Surrogate-model predictions

compound, symmetry, system, method, result
YOF, -, "mobile interstitial Hf carrying total charge +4, rhombohedral", ML-HSE06, migration enthalpy 2.37 eV
HfO2, Pca21, one Lu atom in place of a host Hf atom as a nearest neighbour of P at a site normally held by Hf, ML-predicted HSE06, binding energy at E_F = the conduction band's bottom -0.14 eV
α-quartz SiO2, P3221, P on Si's site next to Se on O's site, surrogate HSE06, binding energy when E_F lies at mid-gap 0.36 eV
alpha-Al2O3, -, C on O's site next to interstitial O, surrogate HSE06, binding energy with the Fermi level at the conduction band's bottom -0.45 eV